Estimates for ideal, clean interfaces

Pm-3m CoAl(110) on I41/amd GdVO4(100) by surrogate r2SCAN+rVV10 (remark: this method failed a lab check: work of separation) -> separation work 1.07 J/m^2
NbSe₂(0001) (P6₃/mmc)/AlO₂H(100) (Pnma) by surrogate r2SCAN+rVV10 (remark: this method failed a lab check: work of separation) -> separation work 0.24 J/m^2